Estimates, from a fitted model

For each compound: ML-estimated bulk modulus B [GPa]; ML-estimated formation energy [eV per atom]; ML-estimated Young's modulus [GPa]
tetragonal Hf1.98Zr0.02Si (I4/mcm) is 145 -0.78 248
La0.74Ca0.26SnO3 is 143 -2.78 161
Al4Sb2O9 is 102 -2.74 157
Ba2Mn7NbO15 is 124 -2.42 147
Ge3P4 is 52 -0.09 90
Ge0.4Sn0.6 is 56 0.02 71
CoAl4 is 113 -0.32 179
trigonal CrEuTeO6 (P-31c) is 134 -2.26 166